Approximate values from a learned model for known or invented materials (not calculations).

[ML-HSE06] Ag2CdGeTe2Se2 (C2, monoclinic), nickel replacing cadmium (NiCd) (remark: further charges may be stable): trap level Et − Ev (0/1+) = 0.01 eV
[ML-r2SCAN with HSE06 band edges] gurimite (barium orthovanadate), interstitial lithium atom (Li_i) (remark: further charges may be stable): trap level Et − Ev (0/1+) = 4.41 eV